Surrogate-model predictions

ML-predicted r2SCAN+rVV10 predicts that a film of tetragonal Ti$_{4}$O$_{5}$(100) on cubic VTc(100) has a separation work of 4.06 J/m2.
ML-predicted r2SCAN+rVV10 gives a film of cubic GaP(110) on monoclinic Sr$_{2}$B$_{2}$O$_{5}$(100) a separation work of 0.7 J/m2.
ML-predicted r2SCAN+rVV10 gives P42/mnm SnO2(110) on P-3m1 SnSe2(0001) a separation work of 0.31 J/m2.
ML-predicted r2SCAN+rVV10 gives I41/amd Mo2N(001) on Cmcm YGe(001) a separation work of 2.28 J/m2.
ML-predicted r2SCAN+rVV10 gives a film of cubic HfRu(100) on monoclinic Pt$_{5}$Se$_{4}$(001) a separation work of 3.42 J/m2.
ML-predicted r2SCAN+rVV10 gives a film of hexagonal Re(0001) on rhombohedral Bi$_{2}$Te$_{3}$(0001) (remark: this method failed a lab check: work of separation) a separation work of 1.63 J/m2.
ML-predicted r2SCAN+rVV10 gives a film of monoclinic TaSe$_{3}$(001) on hexagonal Ti(0001) a separation work of 3.05 J/m2.
ML-predicted r2SCAN+rVV10 predicts that a Ca(001)/Mg-terminated MgB$_{2}$(0001) (aluminium diboride structure) stack (remark: this method has passed no lab check, and failed one on pairs that react) has an ideal work of separation (W$_{sep}$) of 1.24 J/m2.
ML-predicted r2SCAN+rVV10 predicts that I4/mmm Sr4P2O(001) on C2/c LuNbO4(110) has a separation work of 1.48 J/m2.
ML-predicted r2SCAN+rVV10 gives a film of orthorhombic V$_{6}$Si$_{5}$(010) on rhombohedral KPrO$_{2}$(10$\bar{1}$4) (remark: this method failed a lab check: work of separation) a separation work of 1.05 J/m2.
ML-predicted r2SCAN+rVV10 predicts that a film of orthorhombic Cu$_{2}$SnTe$_{3}$(121) on rhombohedral CaPdF$_{6}$(01$\bar{1}$2) (remark: this method failed a lab check: work of separation) has a separation work of 0.77 J/m2.
ML-predicted r2SCAN+rVV10 gives a film of cubic Ni(100) on tetragonal Ta$_{5}$Ge$_{3}$(110) a separation work of 5.05 J/m2.
ML-predicted r2SCAN+rVV10 predicts that an Au(001)/C-terminated Ti$_{3}$AlC(111) (antiperovskite structure) stack (remark: this method has passed no lab check, and failed one on pairs that react) has an ideal work of separation (W$_{sep}$) of 3.01 J/m2.
ML-predicted r2SCAN+rVV10 gives a film of cubic PtAl(100) on trigonal ZrTe$_{2}$(0001) a separation work of 0.86 J/m2.
ML-predicted r2SCAN+rVV10 gives a film of rhombohedral PtCoO$_{2}$(0001) on monoclinic Pt$_{3}$Si(11$\bar{1}$) a separation work of 4.99 J/m2.
ML-predicted r2SCAN+rVV10 predicts that a film of cubic TiC(100) on tetragonal TaAs(101) has a separation work of 2.17 J/m2.